| crystal | method | remark | result |
|---|---|---|---|
| Al₀.₄₃₇₅Ga₀.₅₆₂₅As₀.₃₁₂₅P₀.₆₈₇₅/AlAs₀.₁₈₇₅P₀.₈₁₂₅ heterostructure, (001) orientation, at the in-plane lattice constant of Al₀.₄₃₇₅Ga₀.₅₆₂₅P | ML-HSE06 + spin-orbit coupling | this method failed a lab check | band offset CBM(AlAs₀.₁₈₇₅P₀.₈₁₂₅) − CBM(Al₀.₄₃₇₅Ga₀.₅₆₂₅As₀.₃₁₂₅P₀.₆₈₇₅) -0.35 eV |
| Hg0.3125Cd0.6875S/Ge on InP(001) | ML-HSE06 + spin-orbit coupling | this method failed a lab check | band offset CBM(Ge) − CBM(Hg₀.₃₁₂₅Cd₀.₆₈₇₅S) 0.34 eV |
| In₀.₂₅Ga₀.₇₅As₀.₃₁₂₅Sb₀.₆₈₇₅/In₀.₅₆₂₅Al₀.₂₅Ga₀.₁₈₇₅P heterostructure, (110) orientation, at the in-plane lattice constant of InP | ML-HSE06 + spin-orbit coupling | this method failed a lab check | band offset CBM(In₀.₅₆₂₅Al₀.₂₅Ga₀.₁₈₇₅P) − CBM(In₀.₂₅Ga₀.₇₅As₀.₃₁₂₅Sb₀.₆₈₇₅) -0.01 eV |
| Al₀.₁₂₅In₀.₈₇₅N/In₀.₁₂₅Al₀.₈₁₂₅Ga₀.₀₆₂₅N heterostructure, (0001) orientation, at the in-plane lattice constant of GaN | ML-HSE06 + spin-orbit coupling | this method failed a lab check | band offset CBM(In₀.₁₂₅Al₀.₈₁₂₅Ga₀.₀₆₂₅N) − CBM(Al₀.₁₂₅In₀.₈₇₅N) 1.72 eV |
| cadmium sulfide/AlAs₀.₆₂₅P₀.₃₇₅ heterostructure, (110) orientation, at the in-plane lattice constant of GaAs | ML-HSE06 + spin-orbit coupling | this method failed a lab check | band offset CBM(AlAs₀.₆₂₅P₀.₃₇₅) − CBM(CdS) 0.76 eV |
| Hg₀.₁₈₇₅Zn₀.₆₈₇₅Cd₀.₁₂₅Se/Zn₀.₄₃₇₅Mg₀.₅₆₂₅S₀.₆₈₇₅Te₀.₃₁₂₅ heterostructure, (110) orientation, at the in-plane lattice constant of ZnSe | ML-HSE06 + spin-orbit coupling | this method failed a lab check | band offset CBM(Zn₀.₄₃₇₅Mg₀.₅₆₂₅S₀.₆₈₇₅Te₀.₃₁₂₅) − CBM(Hg₀.₁₈₇₅Zn₀.₆₈₇₅Cd₀.₁₂₅Se) 0.87 eV |
| In₀.₁₂₅Al₀.₆₂₅Ga₀.₂₅As/GaAs₀.₉₃₇₅Sb₀.₀₆₂₅ heterostructure, (001) orientation, at the in-plane lattice constant of InP | ML-HSE06 + spin-orbit coupling | this method failed a lab check | band offset CBM(GaAs₀.₉₃₇₅Sb₀.₀₆₂₅) − CBM(In₀.₁₂₅Al₀.₆₂₅Ga₀.₂₅As) -0.55 eV |
| In₀.₄₃₇₅Ga₀.₅₆₂₅As/Hg₀.₅Zn₀.₅Se heterostructure, (110) orientation, at the in-plane lattice constant of InP | ML-HSE06 + spin-orbit coupling | this method failed a lab check | band offset CBM(Hg₀.₅Zn₀.₅Se) − CBM(In₀.₄₃₇₅Ga₀.₅₆₂₅As) -0.26 eV |